Estimates, from a fitted model

compound | ML-estimated α_L [ppm/K]
PF3 (phosphorus(III) fluoride) | 35.9
LaB5.61Ga0.25 | 6.3
N17Si4 (F-43m) | 16.0
Ba2Cu0.99Ca0.01S3 | 15.7
Ga2O0.721C0.0954Ba0.0636 | 15.8
BiNi3 | 14.7
Hf2TeC | 8.8
Te8Ni7 | 15.7
Ca3NbCu4O6 | 12.6
HV(SiO3)2 | 7.8
KGa(WO4)2 | 12.9
Cr2Zn3O9 | 10.8
Ho2O7Zr2 | 8.8
HoNi2Co2 (I4/mmm) | 11.9
Ta2InSe | 10.3
HGa2 | 19.4
Rh4Cu3Ge20 | 12.7
In0.8Y0.2N | 5.7
Au2Ge | 18.0
Co0.28Zn0.72S | 8.5
NaNb3HgF18 | 21.0
Hf0.8265Sc0.0435B2 | 6.1
SiNi4N4 | 9.9
Ce6Al23C | 13.0